Within ML-r2SCAN, orthorhombic Hf<sub>2</sub>ZrNi<sub>4</sub>Sb<sub>4</sub> (Pnma, no. 62) is found to have a shear modulus of 56 GPa.
Within ML-r2SCAN+rVV10, Li and Hg on each other's sites in Li2HgSnTe3S (Cm) (charge: 0) is found to have an antisite pair formation energy (nearby sites) of 0.3 eV.
Within ML-r2SCAN+U, tetragonal Sr<sub>3</sub>NiO<sub>5</sub> (P4/ncc, no. 130) is found to have a predicted VBM–CBM gap of 0.4 eV.
cubic cesium chloride (100) deposited on cubic strontium titanate (100) was studied in ML-r2SCAN+rVV10 with HSE06 band edges, where its VBM of CsCl relative to SrTiO<sub>3</sub> equals -0.7 eV.
Within ML-r2SCAN+rVV10 with HSE06 band edges, cadmium(0001)/1L bismuth selenide (remark: this method failed a lab check) is found to have an n-type SBH of -0.9 eV.
non-crystalline Te<sub>0.58</sub>La<sub>0.42</sub>O<sub>1.79</sub> was studied in ML-r2SCAN (remark: a learned potential made the glass), where its static dielectric constant ε<sub>0</sub> equals 18.
Within ML-HSE06, non-crystalline Sr<sub>0.44</sub>Si<sub>0.44</sub>Sc<sub>0.12</sub>O<sub>1.5</sub> (remark: a learned potential made the glass) is found to have a predicted energy gap including band tails of 5.4 eV.
amorphous Co75Bi21Si4 oxide was studied in ML-r2SCAN (remark: a learned potential made the glass), where its static dielectric constant ε<sub>0</sub> equals 16.
Within ML-r2SCAN, SmRhSi (Pnma) is found to have a ρ(300 K) of 71 μΩ·cm.
amorphous C53H27Si10N10 at 2.733 g/cm³ was studied in ML-r2SCAN+rVV10 (remark: a learned potential made the glass), where its ΔE<sub>form</sub> equals 0.1 eV atom⁻¹.
amorphous Sn56N26H18 at 2.331 g/cm³ was studied in ML-r2SCAN+rVV10 (remark: a learned potential made the glass), where its ΔE<sub>form</sub> equals 0.1 eV atom⁻¹.
Within ML-r2SCAN+rVV10, Y(0001) on TiO2-ended SrTiO3(001) (cubic perovskite structure) (remark: this method failed a lab check) is found to have a reversible work per unit area to separate the interface into two free surfaces of 3.0 J/m^2.
Within ML-r2SCAN+rVV10, tetragonal RbCsNaAlH<sub>2</sub>F<sub>4</sub> (P4<sub>2</sub>/mmc, no. 131) is found to have a ΔH<sub>f</sub> of -2.5 eV atom⁻¹.
non-crystalline Al<sub>0.39</sub>K<sub>0.28</sub>Si<sub>0.28</sub>Nb<sub>0.05</sub>O<sub>1.41</sub> was studied in ML-r2SCAN with HSE06's shift (remark: a learned potential made the glass; this method failed a lab check), where its predicted band gap energy by the Tauc method equals 5.2 eV.
TiIrO4 (R3m) was studied in ML-HSE06, where its predicted VBM–CBM gap equals 0.1 eV.
Within an ML model of a learned potential, non-crystalline tantalum yttrium oxynitride (Y/(Ta+Y) = 0.31, N/(N+O) = 0.33) is found to have a volumetric mass density of 6.1 g/cm³.
Within ML-r2SCAN+rVV10, the (010) facet of orthorhombic La<sub>2</sub>Zr<sub>2</sub>Si<sub>4</sub>S<sub>15</sub> (Pna2<sub>1</sub>, no. 33) is found to have an IP of 6.3 eV.
Within ML-r2SCAN with HSE06's shift, melt-quenched amorphous BaAlOx (Ba:Al = 66:34) (remark: a learned potential made the glass; this method failed a lab check) is found to have a predicted band gap energy by the Tauc method of 4.4 eV.
triclinic Pt<sub>2</sub>SeO<sub>5</sub> (P-1, no. 2) was studied in ML-r2SCAN+rVV10, where its conduction-band effective mass equals 1.7 mₑ.
orthorhombic Rb<sub>5</sub>Na<sub>10</sub>In<sub>5</sub>As<sub>6</sub>P<sub>4</sub> (Ibam, no. 72) (temperature: 300) was studied in ML-r2SCAN+rVV10, where its average LTC at 300 K excluding isotope scattering, from r2SCAN Boltzmann transport calculations equals 0.7 W/(m·K).
Within ML-r2SCAN, amorphous Hf56Al28Ta16 oxide (remark: a learned potential made the glass) is found to have a static dielectric constant ε<sub>0</sub> of 16.
monoclinic Hf<sub>3</sub>Ni<sub>3</sub>TeW<sub>2</sub>O<sub>18</sub> (Cc, no. 9) was studied in ML-r2SCAN+U, where its bulk modulus equals 157 GPa.
Within ML-r2SCAN, the (110) surface of AlNbO4 (P2/c) is found to have a surface energy γ of 1.2 J/m^2.
Within ML-r2SCAN, cubic CdRh<sub>2</sub>O<sub>4</sub> (Fd-3m, no. 227) is found to have a predicted VBM–CBM gap of 1.2 eV.
CrB2O4 (C2/c) was studied in ML-r2SCAN+U (remark: without LO-TO splitting), where its highest optical phonon frequency at Γ equals 1145 cm-1.
a film of V<sub>3</sub>Pd on zinc selenide (110) was studied in ML-r2SCAN with HSE06 band edges (remark: this method failed a lab check), where its n-type SBH equals 0.8 eV.
A dilute Ir impurity in fcc indium was studied in ML-r2SCAN, where its ΔH<sub>sol</sub> (elemental solute reference) equals 0.5 eV.
Within ML-r2SCAN, Pd5Ni2Ga3 (C2/m) is found to have a plasma frequency ω<sub>p</sub> of 3.8 eV.
Within ML-r2SCAN, rhombohedral La<sub>4</sub>Pt<sub>2</sub>RhCu (R-3m, no. 166) is found to have a shear modulus of 22 GPa.
triclinic La<sub>6</sub>In<sub>6</sub>Ga<sub>2</sub>Cu<sub>3</sub>Ru (P1, no. 1) was studied in ML-r2SCAN, where its predicted VBM–CBM gap equals 0.0 eV.
Within ML-r2SCAN, the (023) facet of orthorhombic CaNb<sub>2</sub>O<sub>4</sub> (Cmm2, no. 35) is found to have an IP of 3.2 eV.
Within ML-HSE06, the N<sub>Sb</sub> defect in monoclinic BiSb<sub>7</sub>Te<sub>12</sub> (C2/m, no. 12) (remark: further charges may be stable) is found to have an acceptor ionization energy (0/-) of 0.1 eV.